These calculated values have been blurred a little, so none is exact

According to approximate HSE06, an extra H atom between lattice sites with N at a site normally held by C as its nearest neighbour in 4H-SiC in P63mc has a binding energy in the neutral charge state of 2.95 eV.